Sr-terminated SrMoO3(001) (cubic perovskite structure)/TiN(001) interface by ML-r2SCAN+rVV10 (remark: this method failed a lab check) => W_sep 0.92 J/m2
SnF4(001) covered by CuCrO2(01-12) by ML-r2SCAN+rVV10 (remark: this method failed a lab check) => W_sep 0.68 J/m2
Zn(N3)2 [C2], (1 1 -1) face by ML-r²SCAN => VBM depth below vacuum 6.52 eV
amorphous Si33Ti30Al22B15 oxide by ML-r2SCAN+rVV10 (remark: a learned potential made the glass) => Young's modulus 75 GPa
amorphous Sb52S11Se37 by ML-r2SCAN with HSE06's shift (remark: a learned potential made the glass; this method failed a lab check) => estimated Tauc gap 0.80 eV
Y3Co2Ge7 [Cmmm] by ML-r²SCAN => formation energy per atom -0.56 eV/atom
SrMnC [P4/nmm] by ML-r²SCAN => bulk modulus K 55 GPa
RbSr2GdSiPb12O18 [P3] by ML-r2SCANh => formation energy per atom -1.79 eV/atom
YPdRuHf [P4mm] by ML-r²SCAN => estimated band gap 0.00 eV
Ba2CoScAsO3 [P4/nmm], V_O^× center, O-rich by ML-r²SCAN => E_f 6.10 eV
Mg7NiSe6S2 [P212121] by ML-r2SCAN+rVV10 (remark: without LO-TO splitting) => top zone-centre optical mode 364 cm⁻¹
P4/nmm BiOI(001) on P-3m1 SnS2(0001) by ML-r2SCAN+rVV10 (remark: this method failed a lab check) => W_sep 0.22 J/m2
KTaO3/SrSnO3 heterostructure, (001) orientation, at the in-plane lattice constant of PbSnO3 by an ML model of a dielectric-dependent hybrid with spin–orbit coupling (remark: this method failed a lab check) => valence band lineup (KTaO3 measured from SrSnO3) 0.56 eV
Ca3Al2O6 [R3c] by ML-r²SCAN => formation energy per atom -3.27 eV/atom
amorphous Al0.55Mg0.34Ta0.11O1.44 by ML-r²SCAN (remark: a learned potential made the glass) => estimated Eg including tail states 4.02 eV
AlGa3N4(010) [wurtzite (11-20)] covered by hexagonal ZnS(10-10) [4H polytype] by ML-r2SCAN+rVV10 with HSE06 band edges => valence band lineup (ZnS measured from AlGa3N4) 0.27 eV
BaMgBi2 [I4/mmm], (1 0 0) face by ML-r2SCAN+rVV10 => E_surf 0.65 J/m2
RbBaSbO4 [P212121] by ML-r²SCAN => estimated band gap 3.72 eV
Tl2SnF6 [C2/m] by ML-r2SCAN+rVV10 => effective mass (holes) 2.28 mₑ
RuTe2(100) covered by ZnTe(100) by ML-r2SCAN+rVV10 (remark: this method failed a lab check) => W_sep 0.90 J/m2
NdOF [P4/nmm], (1 1 2) face, from the bulk band edges by ML-r²SCAN (remark: 4f levels left out) => VBM depth below vacuum 5.60 eV
Tb12Ga3BiSe24 [Pnnm] by ML-r²SCAN => conduction-band effective mass 0.75 mₑ
amorphous HfO2 with a crystalline HfInN2 metal gate by ML-r²SCAN (remark: a learned potential made the glass) => rigid work of separation 1.82 J/m2
Ru(0001)/ML WSi2N4 contact by ML-r2SCAN+rVV10 => unrelaxed W_sep 0.50 J/m2
AuAlSe2 [P42/m] by ML-r2SCAN and r2SCAN+rVV10 => total (electronic + ionic) dielectric constant 6.12
GeKTe [C2/m] by ML-r2SCAN and r2SCAN+rVV10 => total (electronic + ionic) dielectric constant 10.7
Ra5Ta4O15 [P-3m1] by ML-DD-RSH-CAM with spin-orbit coupling => estimated band gap 5.64 eV
Ru on GaP(110) by ML-r²SCAN => interface energy 1.08 J/m2
Ga3PO7(11-20) covered by Si2N2O(110) by ML-r2SCAN+rVV10 with HSE06 band edges => valence band lineup (Si2N2O measured from Ga3PO7) 1.26 eV
Ga2GeTe [I-42d], (0 0 1) face, from the bulk band edges by ML-r2SCAN+rVV10 => VBM depth below vacuum 4.60 eV
CdSiAsP [I212121], Pm_Cd center by ML-r2SCAN with HSE06 band edges (remark: further charges may be stable; 4f levels left out) => (+1/0) donor level above the valence band 1.72 eV
monolayer InSe on graphite by ML-r2SCAN+rVV10 with HSE06 band edges (remark: this method failed a lab check) => electron injection barrier 0.45 eV